ML estimates for real and hypothetical materials (not first-principles results).

[ML-DFT-r2SCAN] V2NbSi (vanadium niobium silicide) [P4/mmm]: interband ε2 (3 eV) = 19.7
[ML-DFT-r2SCAN] Ag-Ga-Al compound AgGa5Al6 [C2/m]: interband ε2 (3 eV) = 6.84
[ML-DFT-r2SCAN] Ba2MgIn4Si3 (barium magnesium indium silicide) [P-4m2]: interband ε2 (3 eV) = 16.4
[ML-DFT-r2SCAN] Pd-Ir-Au compound Pd5Ir4Au [P4/mmm]: interband ε2 (3 eV) = 12.9